These calculated values have been blurred a little, so none is exact

HfO2 (P21/c), Co in interstitial configuration in charge state 0, monoclinic, unpaired electrons: 1 by approximate HSE06 => migration barrier (within the (1 0 0) plane) 1.86 eV
baddeleyite (ZrO2), 1NN complex of the F-on-O substitution with a single Cl atom replacing O by approximate HSE06 => energy of the +1/0 transition below the conduction band bottom 0.22 eV
α-Al2O3 (R-3c), nearest-neighbor pair of Cl on the O site and C substituting for O by approximate HSE06 => binding energy (positive if they attract) (C_O(0) + Cl_O(+1) → C_O–Cl_O(+1)) 0.54 eV
β-Ga2O3, nearest-neighbour configuration of C on the O sublattice and the Hf-on-Ga substitution by approximate HSE06 => +1/-1 thermodynamic level (from VBM) 3.43 eV
zinc-blende GaAs (F-43m), Be in place of one Ga atom next to O in place of one As atom by approximate HSE06 => binding energy (positive if they attract) (Fermi level at the valence band's top) 0.59 eV